Formula, Space group, Method, Reflectivity (550 nm) [%]
tetragonal AgZn, I41/amd, ML-r²SCAN, 72.8
Ba2BiIrB6, Fm-3m, ML-r²SCAN, 41.4
tetragonal Mg6Cu9SnPd3, P422, ML-r²SCAN, 62.6
orthorhombic ScRu3Al2, Cmmm, ML-r²SCAN, 35.4
monoclinic BaMgIn11, C2/m, ML-r²SCAN, 82.2
tetragonal Ca5Cu, P4/mmm, ML-r²SCAN, 73.1
Y3MgAu3, Cmcm, ML-r²SCAN, 62.6
tetragonal PdAg4Au5, P4/mmm, ML-r²SCAN, 67.9